Approximate values from a learned model for possibly hypothetical materials (not simulated directly):

Calculations on Ag4MnSb (space group C2/m) with ML-r²SCAN yield a resistivity times mean free path along best axis of 17 ×10⁻¹⁶ Ω m².